# Approximate values from a learned model (not simulated directly)

| formula | symmetry | case | method | remark | result |
|---|---|---|---|---|---|
| monoclinic Ni3RhPt2 | C2/m, monoclinic | - | ML-r2SCAN | - | estimated VBM–CBM gap 0.00 eV |
| junction between AlSb0.4375P0.5625 and GaP0.625As0.375, (001) orientation, at the in-plane lattice constant of GaAs | - | - | ML-HSE06 with spin–orbit coupling | this method failed a lab check | Ev(AlP0.5625Sb0.4375) - Ev(GaAs0.375P0.625) 0.17 eV |
| rhombohedral Sr6CdZr(InO3)6 | R-3, rhombohedral | - | ML-r2SCAN | - | total (electronic + ionic) dielectric constant 17.8 |
| hexagonal La6PtSb2 | P-62m, hexagonal | neutral platinum-site vacancy, platinum-rich environment | ML-r2SCAN+rVV10 | - | E_form 3.36 eV |
| orthorhombic Y2AlP2N | Pmmn, orthorhombic | vacancy-mediated nitrogen self-diffusion, ion charge: -3, path: the easiest | ML-r2SCAN on a learned potential's paths | - | E_mig 1.90 eV |
| monoclinic Si2SeO3 | Cm, monoclinic | neutral selenium-site vacancy, selenium-rich environment | ML-r2SCAN+rVV10 | - | E_form 3.65 eV |
| orthorhombic LaAgTe2 | P2_12_12, orthorhombic | - | ML-r2SCAN and r2SCAN+rVV10 | - | total (electronic + ionic) dielectric constant 18.6 |
| I41/a BaAu2O4(100) on Fm-3m CaF2(111) | - | - | ML-r2SCAN+rVV10 | this method failed a lab check | ideal work of separation (W_sep) 0.78 J/m2 |
| amorphous Sb40In6Se54 | - | - | ML-r2SCAN | a learned potential made the glass | DC dielectric constant 30.7 |
| BaCoPaO5 | C2/c | at 300 K | ML-r2SCAN+U | - | κ_lat without phonon-isotope scattering 2.53 W/(m K) |
| a-Al2O3 with a CaLa overlayer, interfacial oxygen 4.5 nm⁻² | - | - | ML-r2SCAN | a learned potential made the glass; this method failed a lab check | effective work function (EWF) 3.18 eV |
| Ni6AlSb | P4/mmm | (001) surface | ML-r2SCAN | - | work function 4.47 eV |